A fitted model's guesses for possibly hypothetical materials (not calculations):

Crystal; Space group; System; Method; Remark; Result
tetragonal In(101)/rhombohedral KNdTe2(0001) junction; -; -; ML-r2SCAN+rVV10; this method failed a lab check; work of separation 0.33 J/m²
Sr3Al2N4; #15; V_Sr, under the most favorable growth conditions for the defect; ML-r2SCAN with HSE06 band edges; further charges may be stable; formation energy with Fermi level in mid gap 1.83 eV
crystalline TaTc gate on a-Al2O3; -; -; ML-r2SCAN; "a learned potential made the glass; this method failed a lab check"; effective work function 4.19 eV
Mn2GeTe4; P-1; -; ML-r2SCAN+rVV10; -; shear modulus 16.9 GPa
CuNbS3; #62; Cr_Nb; ML-DD-RSH-CAM; further charges may be stable; transition level above valence band (+1/0) 0.01 eV
Rb2LaBiTe4; #10; -; ML-r2SCAN+rVV10; -; electron effective mass 0.34 electron masses
W2YP3S4; #7; -; ML-HSE06+D3; -; estimated band gap 1.26 eV
Li3Mn2Al2AgSe8; R3m; -; ML-r2SCAN; -; plasma frequency 1.46 eV